# ML estimates for real and hypothetical materials (not first-principles results)

compound	symmetry	method	elastic constant (C44) [GPa]
Rh10Bi3Te3	No. 189	ML-DFT (r2SCAN)	31.3
CeTaNbIr2	No. 119	ML-DFT (r2SCAN)	46.4